Calculated results with some random noise added

approximate HSE06 gives C substituting for N immediately neighbouring Al at a site normally held by Si in β-Si3N4 a ε(-1/-2) − E_V of 3.39 eV.